{"compound": "Cmc21 K2S3(110) on Cm ScAl3N4(010) [wurtzite (11-20)]", "method": "ML-r2SCAN+rVV10 with HSE06 band edges", "valence offset (film less substrate) [eV]": 1.0}
{"compound": "orthorhombic Mo2C(010)/C15 ZrW2(111)", "method": "ML-r2SCAN+rVV10", "remark": "this method failed a lab check", "work of separation [J/m²]": 5.8}